Surrogate-model predictions

| Formula | Space group | Case | Theory | Result |
|---|---|---|---|---|
| wurtzite AlN | P63mc | Ge on Al's site next to Sn on Al's site | estimated HSE06 | pair binding energy (positive = bound) for Ge$_{Al}^{-}$ + Sn$_{Al}^{-}$ → (Ge$_{Al}$-Sn$_{Al}$)$^{2-}$ 0.37 eV |
| ordered Hf$_{0.5}$Zr$_{0.5}$O$_2$ | Pc | silver–vacancy complex (Ag$_{Zr}$–Vac$_{O}$), an ordered alloy | surrogate HSE06 | pair binding energy (positive = bound) for neutral pair from neutral constituents 6.98 eV |
| hafnium oxide | Pca2$_1$ | lutetium–potassium complex (Lu$_{Hf}$–K$_{i}$) | estimated HSE06 | pair binding energy (positive = bound) for Lu$_{Hf}^{-}$ + K$_{i}^{+}$ → (Lu$_{Hf}$-K$_{i}$)$^{0}$ 0.31 eV |
| wurtzite gallium nitride | - | bromine–manganese complex (Br$_{N}$–Mn$_{Ga}$) | estimated HSE06 | pair binding energy (positive = bound) for Fermi energy at mid-gap 1.5 eV |
| baddeleyite (zirconia) | - | carbon–scandium complex (C$_{Zr}$–Sc$_{Zr}$) | surrogate HSE06 | pair binding energy (positive = bound) for neutral pair from neutral constituents 0.77 eV |
| hexagonal La2O3 | P-3m1 | Cl on O's site next to interstitial Fe | ML-predicted HSE06 | pair binding energy (positive = bound) for Cl$_{O}^{0}$ + Fe$_{i}^{0}$ → (Cl$_{O}$-Fe$_{i}$)$^{0}$ 0.41 eV |
| zinc-blende InP | F-43m | Cd on In's site next to Ga on P's site | surrogate HSE06 | pair binding energy (positive = bound) for neutral pair from neutral constituents 1.29 eV |
| α-alumina | - | boron–iron complex (B$_{Al}$–Fe$_{Al}$) | ML-HSE06 | pair binding energy (positive = bound) for B$_{Al}^{0}$ + Fe$_{Al}^{-}$ → (B$_{Al}$-Fe$_{Al}$)$^{-}$ 0.39 eV |